Here we consider PbTe0.5O0.035Se0.315S0.15, which has an ML-estimated E_g of 0.52 electron volts.